{"compound": "amorphous Ge41Si19Se40", "method": "ML-r2SCAN+rVV10", "remark": "a learned potential made the glass", "density [g/cm³]": 4.3}
{"compound": "a-Zr₀.₆₃Nb₀.₃₇Ox", "method": "ML-r2SCAN+rVV10", "remark": "a learned potential made the glass", "density [g/cm³]": 5.2}
{"compound": "amorphous Zr73Co17La6Ca4 oxide", "method": "ML-r2SCAN+rVV10", "remark": "a learned potential made the glass", "density [g/cm³]": 5.5}
{"compound": "amorphous Ca₀.₆₆Cu₀.₁₇Ti₀.₁₇ alloy", "method": "ML-DFT-r2SCAN", "remark": "a learned potential made the glass", "density [g/cm³]": 2.3}